Machine-learned estimates follow: all values approximate what the named method would give, and none is a calculation or measurement. Some random noise has been added.

The short answer is that the surrogate HSE06 neutral-state binding energy for the nearest-neighbour pair of Ta at a site normally held by In and one P atom in place of a host O atom in In2O3 (Ia-3) is 0.61 eV.
Question: For the Sb-on-As substitution with one Cl atom in place of a host As atom as its nearest neighbour in GaAs (F-43m), what is the neutral-pair binding energy (positive when the pair is more stable than its separate neutral parts) in surrogate HSE06? Answer: about 0.20 eV.
If surrogate HSE06 is used for a pair of adjacent defects in diamond comprising substitutional Cl on the C site and the Ni interstitial, the resulting defect-pair binding energy (all species neutral, positive for attraction) is 3.6 eV.
As for a single Sc atom replacing Ga with a vacancy left by a missing Sb atom as its nearest neighbour in zinc-blende GaSb, the defect binding energy (pair and separate parts all uncharged, positive means bound) with surrogate HSE06 comes out at 1.7 eV.
Surrogate HSE06 puts the binding energy (drop in energy from two distant neutral defects to one neutral pair) for an interstitial Ta atom paired with a single Cl interstitial at nearest-neighbour distance in litharge-type SnO at 0.4 eV.
The surrogate HSE06 functional places the binding energy for interstitial Fe paired with the Zr interstitial at nearest-neighbour distance in HfSiO4 (I41/amd) (remark: all defects neutral) at about 0.0 eV.
Estimated neutral complex binding energy for a complex of Bi at a site normally held by Zr and Si on the O sublattice at nearest-neighbour separation in monoclinic ZrO2 (surrogate HSE06): 4.66 eV.
The surrogate HSE06 data give the pairing energy (isolated neutral defects minus neutral pair, positive if bound) for the Cr_Si substitutional defect with an interstitial Zn atom as its nearest neighbour in SiO2 (P3221) as 5.3 eV.
The table lists the surrogate HSE06 pairing energy (isolated neutral defects minus neutral pair, positive if bound) for F on the C sublattice and Co on a host lattice site in adjacent positions in the diamond lattice as 5.64 eV.
We consider the nearest-neighbour pair of a single Te atom replacing O and the H_O substitutional defect in fluorite CeO2, for which the surrogate HSE06 binding energy (separated minus paired, all defects neutral) is about 0.4 eV.
The surrogate HSE06 value of the pairwise binding energy for a vacancy on the S sublattice with an extra Na atom on the monolayer as its nearest neighbour in monolayer MoS2 (remark: all defects neutral) is about 1.87 eV.
Evaluating the defect-pair binding energy (all species neutral, positive for attraction) for Hf at a site normally held by Ti and a single Ti vacancy side by side in TiO2 (I41/amd) with surrogate HSE06 gives -0.2 eV.
[surrogate HSE06] The pair binding energy (neutral charge states, negative if unbound) for an interstitial H atom and one Ba atom in place of a host Si atom side by side in SiO2 is 6.8 eV.
Surrogate HSE06 predicts the pair binding energy for a complex of substitutional Sn on the Zn site and a single Te vacancy at nearest-neighbour separation in zinc-blende ZnTe (remark: all defects neutral) to be 1.96 eV.
Estimated binding energy for the Br_O substitutional defect as a nearest neighbour of interstitial Ag in ZnO (P63mc) (remark: all defects neutral) (surrogate HSE06): -0.69 eV.
